Learned estimates of DFT results for possibly hypothetical materials

Y7Cu7SiP7O8 [I4/mmm] was studied in ML-DFT (r2SCAN), where its estimated band gap Eg equals 0.00 eV.
Within ML-r²SCAN+rVV10, InBN2 [P21/c] is found to have an estimated band gap Eg of 1.90 eV.
Within ML-r²SCAN+rVV10, HgCdBa₈As₄I₈ [No. 45] is found to have a K0 of 24.8 GPa.
Within ML-r²SCAN+rVV10, GaLiBr₄ [No. 14] is found to have a shear modulus of elasticity of 7.7 GPa.
amorphous As40Ge31Te18S11 was studied in ML-r²SCAN with HSE06's shift (remark: a learned potential made the glass; this method failed a lab check), where its estimated optical band gap (Tauc) equals 0.60 eV.
AgCrO4 [P21/c] was studied in ML-GW (G₀W₀@r²SCAN), where its estimated band gap Eg equals 1.16 eV.
a Mg₃SrSi₄(0 0 1) slab [No. 25] was studied in ML-RPBE, where its adsorption energy of OH calculated with the RPBE functional equals -1.27 eV.
the CuTe(001)/Mg₂Sn(111) interface was studied in ML-r²SCAN+rVV10 with HSE06 band edges (remark: this method failed a lab check), where its Schottky barrier to the conduction band equals 0.35 eV.